Keep in mind that the ML-estimated dielectric constant of Ba0.5TiNi0.5O3 is 37.8.
The ML-estimated ε_∞ shown by Gd2Te3O12 is 4.52.
CoI3: ML-estimated enthalpy of formation from the elements = -0.31 eV/atom
Ag2BeGeS4 is characterized by an ML-estimated energy gap of 2.97 eV.